Properties predicted by machine learning for materials that may not exist:

With ML-DFT-HSE06, we obtain for Ag3SbTe2S2 [C2] a predicted band gap of 0.87 eV.

Calculations on HfPd9In2 intermetallic [P4/mmm, tetragonal] with ML-DFT-HSE06 yield a predicted band gap of 0.00 eV.